* SrSnAg [C2/m, #12]: ML-DFT (r2SCAN) interband ε2 (0.5 eV) 16.0
* Tc₉Al₁₀Ge₈ [I4mm, #107]: ML-DFT (r2SCAN) interband ε2 (0.5 eV) 13.1
* Sr₅In₅Si [P-6m2, #187]: ML-DFT (r2SCAN) interband ε2 (0.5 eV) 25.6
* La2SrZn3 [Cmmm]: ML-DFT (r2SCAN) interband ε2 (0.5 eV) 61
* ScGa₃Pt₃Au [P2/m, #10]: ML-DFT (r2SCAN) interband ε2 (0.5 eV) 63
* Li4Si2P [Cmmm]: ML-DFT (r2SCAN) interband ε2 (0.5 eV) 2.46
* La2Sc4Y3Sn [P-3]: ML-DFT (r2SCAN) interband ε2 (0.5 eV) 68
* BaZn5Ga7 [Imm2]: ML-DFT (r2SCAN) interband ε2 (0.5 eV) 192
* Hf₆MgTi₂Ag₄Ru₅ [Pmm2, #25]: ML-DFT (r2SCAN) interband ε2 (0.5 eV) 54
* La₃Fe₂In [Cmmm, #65]: ML-DFT (r2SCAN) interband ε2 (0.5 eV) 61
* YAuGe [P6₃mc, #186]: ML-DFT (r2SCAN) interband ε2 (0.5 eV) 9.0
* Y₂Sc₃S₆ [P2₁/m, #11]: ML-DFT (r2SCAN) interband ε2 (0.5 eV) 26.0